At the ML-r2SCAN with HSE06's shift level, La$_{2}$O$_{3}$-SnO$_{2}$ glass (37.4 mol% SnO$_{2}$, balance La$_{2}$O$_{3}$) (remark: a learned potential made the glass; this method failed a lab check) shows an estimated Tauc bandgap E$_{g}$ of 4.29 eV.
According to ML-r2SCAN with HSE06's shift, ZrO$_{2}$-La$_{2}$O$_{3}$-SiO$_{2}$ glass (16.9 mol% SiO$_{2}$ and 12.4 mol% La$_{2}$O$_{3}$, balance ZrO$_{2}$) (remark: a learned potential made the glass; this method failed a lab check) has an estimated Tauc bandgap E$_{g}$ of 5.31 eV.
According to ML-r2SCAN with HSE06's shift, Te$_{48}$Ge$_{40}$Se$_{12}$ glass (remark: a learned potential made the glass; this method failed a lab check) has an estimated Tauc bandgap E$_{g}$ of 0.49 eV.
At the ML-r2SCAN with HSE06's shift level, In$_{2}$O$_{3}$-SnO$_{2}$-Ga$_{2}$O$_{3}$-WO$_{3}$ glass (29.5 mol% In$_{2}$O$_{3}$, 24.5 mol% WO$_{3}$ and 14.4 mol% Ga$_{2}$O$_{3}$, balance SnO$_{2}$) (remark: a learned potential made the glass; this method failed a lab check) shows an estimated Tauc bandgap E$_{g}$ of 3.33 eV.
According to ML-r2SCAN with HSE06's shift, amorphous Al84Nb11W5 oxide (remark: a learned potential made the glass; this method failed a lab check) has an estimated Tauc bandgap E$_{g}$ of 4.35 eV.
At the ML-r2SCAN with HSE06's shift level, La$_{0.61}$Al$_{0.39}$O$_{0.73}$N$_{0.51}$ glass (remark: a learned potential made the glass; this method failed a lab check) shows an estimated Tauc bandgap E$_{g}$ of 3.26 eV.
At the ML-r2SCAN with HSE06's shift level, Nb$_{2}$O$_{5}$-doped TeO$_{2}$ glass (19 mol% Nb$_{2}$O$_{5}$) (remark: a learned potential made the glass; this method failed a lab check) shows an estimated Tauc bandgap E$_{g}$ of 3.58 eV.
At the ML-r2SCAN with HSE06's shift level, amorphous Zr64Ta28Si8 oxide (remark: a learned potential made the glass; this method failed a lab check) shows an estimated Tauc bandgap E$_{g}$ of 4.92 eV.
According to ML-r2SCAN with HSE06's shift, Si$_{0.87}$Al$_{0.08}$B$_{0.05}$O$_{0.79}$N$_{0.76}$ glass (remark: a learned potential made the glass; this method failed a lab check) has an estimated Tauc bandgap E$_{g}$ of 5.15 eV.
According to ML-r2SCAN with HSE06's shift, amorphous Hf40La36Zr24 oxynitride with 50% N (remark: a learned potential made the glass; this method failed a lab check) has an estimated Tauc bandgap E$_{g}$ of 3.08 eV.
At the ML-r2SCAN with HSE06's shift level, amorphous Ta56N44 oxynitride with 49% N (remark: a learned potential made the glass; this method failed a lab check) shows an estimated Tauc bandgap E$_{g}$ of 3.31 eV.
At the ML-r2SCAN with HSE06's shift level, amorphous Zn53Si22W21Sn4 oxide (remark: a learned potential made the glass; this method failed a lab check) shows an estimated Tauc bandgap E$_{g}$ of 4.19 eV.
According to ML-r2SCAN with HSE06's shift, amorphous Y88Ti12 oxide (remark: a learned potential made the glass; this method failed a lab check) has an estimated Tauc bandgap E$_{g}$ of 4.61 eV.
According to ML-r2SCAN with HSE06's shift, amorphous Ta96Sr4 oxide (remark: a learned potential made the glass; this method failed a lab check) has an estimated Tauc bandgap E$_{g}$ of 4.66 eV.
According to ML-r2SCAN with HSE06's shift, Se$_{57}$Ga$_{43}$ glass (remark: a learned potential made the glass; this method failed a lab check) has an estimated Tauc bandgap E$_{g}$ of 1.79 eV.
At the ML-r2SCAN with HSE06's shift level, TiO$_{2}$-ZrO$_{2}$-Al$_{2}$O$_{3}$-SiO$_{2}$ glass (33.2 mol% ZrO$_{2}$, 7.3 mol% SiO$_{2}$ and 3.6 mol% Al$_{2}$O$_{3}$, balance TiO$_{2}$) (remark: a learned potential made the glass; this method failed a lab check) shows an estimated Tauc bandgap E$_{g}$ of 4.22 eV.
According to ML-r2SCAN with HSE06's shift, amorphous Sn69Al25Ga6 oxide (remark: a learned potential made the glass; this method failed a lab check) has an estimated Tauc bandgap E$_{g}$ of 2.63 eV.
At the ML-r2SCAN with HSE06's shift level, Ga$_{49}$Se$_{44}$Ge$_{7}$ glass (remark: a learned potential made the glass; this method failed a lab check) shows an estimated Tauc bandgap E$_{g}$ of 1.26 eV.
At the ML-r2SCAN with HSE06's shift level, Te$_{52}$Se$_{28}$Bi$_{15}$S$_{5}$ glass (remark: a learned potential made the glass; this method failed a lab check) shows an estimated Tauc bandgap E$_{g}$ of 0.73 eV.
At the ML-r2SCAN with HSE06's shift level, amorphous Si47Ni30Hf23 oxide (remark: a learned potential made the glass; this method failed a lab check) shows an estimated Tauc bandgap E$_{g}$ of 5.30 eV.
At the ML-r2SCAN with HSE06's shift level, Al$_{0.64}$Zr$_{0.19}$Ba$_{0.17}$O$_{0.46}$N$_{0.7}$ glass (remark: a learned potential made the glass; this method failed a lab check) shows an estimated Tauc bandgap E$_{g}$ of 3.44 eV.
According to ML-r2SCAN with HSE06's shift, amorphous Si54Na41B5 oxide (remark: a learned potential made the glass; this method failed a lab check) has an estimated Tauc bandgap E$_{g}$ of 5.68 eV.
According to ML-r2SCAN with HSE06's shift, amorphous As23Sn48S29 (remark: a learned potential made the glass; this method failed a lab check) has an estimated Tauc bandgap E$_{g}$ of 0.37 eV.
At the ML-r2SCAN with HSE06's shift level, Al$_{0.52}$Ca$_{0.48}$O$_{0.5}$N$_{0.5}$ glass (remark: a learned potential made the glass; this method failed a lab check) shows an estimated Tauc bandgap E$_{g}$ of 3.54 eV.
At the ML-r2SCAN with HSE06's shift level, amorphous Si66Ba25Na9 oxide (remark: a learned potential made the glass; this method failed a lab check) shows an estimated Tauc bandgap E$_{g}$ of 6.11 eV.
At the ML-r2SCAN with HSE06's shift level, B$_{2}$O$_{3}$/CaO-doped SiO$_{2}$ glass (6.4 mol% B$_{2}$O$_{3}$ and 6.4 mol% CaO) (remark: a learned potential made the glass; this method failed a lab check) shows an estimated Tauc bandgap E$_{g}$ of 7.51 eV.
According to ML-r2SCAN with HSE06's shift, Al$_{2}$O$_{3}$-HfO$_{2}$-ZrO$_{2}$ glass (27.4 mol% Al$_{2}$O$_{3}$ and 19.1 mol% ZrO$_{2}$, balance HfO$_{2}$) (remark: a learned potential made the glass; this method failed a lab check) has an estimated Tauc bandgap E$_{g}$ of 5.51 eV.
At the ML-r2SCAN with HSE06's shift level, Ga$_{2}$O$_{3}$-GeO$_{2}$ glass (44.9 mol% Ga$_{2}$O$_{3}$, balance GeO$_{2}$) (remark: a learned potential made the glass; this method failed a lab check) shows an estimated Tauc bandgap E$_{g}$ of 3.62 eV.
At the ML-r2SCAN with HSE06's shift level, amorphous Sn72Hf28 oxide (remark: a learned potential made the glass; this method failed a lab check) shows an estimated Tauc bandgap E$_{g}$ of 2.97 eV.
At the ML-r2SCAN with HSE06's shift level, amorphous Si98Al2 oxynitride with 30% N (remark: a learned potential made the glass; this method failed a lab check) shows an estimated Tauc bandgap E$_{g}$ of 5.53 eV.
According to ML-r2SCAN with HSE06's shift, amorphous La68Ba29Zr3 oxide (remark: a learned potential made the glass; this method failed a lab check) has an estimated Tauc bandgap E$_{g}$ of 4.52 eV.
According to ML-r2SCAN with HSE06's shift, Nb$_{2}$O$_{5}$-Al$_{2}$O$_{3}$-HfO$_{2}$ glass (33.9 mol% Al$_{2}$O$_{3}$ and 26.1 mol% HfO$_{2}$, balance Nb$_{2}$O$_{5}$) (remark: a learned potential made the glass; this method failed a lab check) has an estimated Tauc bandgap E$_{g}$ of 4.35 eV.